Approximate values from a learned model for possibly hypothetical materials (not first-principles results).

- Tl5NiMoF13 (P1): ML-r²SCAN+U strongest infrared line's intensity 786 km/mol
- Ba5Hf2N6 (Pnna): ML-r2SCAN gap slope with pressure 33 meV/GPa
- Ca4As2O (I4/mmm): ML-r2SCAN Young's modulus 110 GPa
- Sn3W(NO4)6 (R3): ML-r2SCAN vibrational free energy (200 K) 88 meV/atom